amorphous Zr–Nb–Bi–O (14.3 at.% Zr, 11.7 at.% Nb, 6.5 at.% Bi and 67.5 at.% O) by ML-r2SCAN meta-GGA (remark: a learned potential made the glass) -> static k value 24.5
Er2Pd4Ta3 (100) (P21/c, monoclinic) by ML-r2SCAN meta-GGA -> electron work function 3.92 eV
crystalline Zr3NbN4 on amorphous SiO2 by ML-r2SCAN meta-GGA (remark: a learned potential made the glass; this method failed a lab check) -> effective work function 3.22 eV
carbon (C) (P63/mmc, hexagonal), dilute O_{C} by ML-r2SCAN+rVV10 -> solution energy relative to the elemental solute 3.23 eV
Cu23Ga6Ni6Zn10 (Pmma, orthorhombic) by ML-r2SCAN meta-GGA -> predicted band gap Eg 0.00 eV
amorphous TiGeSiSe (atomic ratio Ti:Ge:Si:Se = 76:7:11:6) by ML-r2SCAN+rVV10 (remark: a learned potential made the glass) -> formation energy E_f -0.41 eV atom⁻¹
crystalline Mo3Sc gate electrode on SiO2 by ML-r2SCAN meta-GGA (remark: a learned potential made the glass; this method failed a lab check) -> effective work function 3.75 eV
barium hexafluorophosphate (Ba(PF6)2) (P1, triclinic) by ML-r2SCAN meta-GGA -> electronic part of the relative permittivity at the r²SCAN level 1.91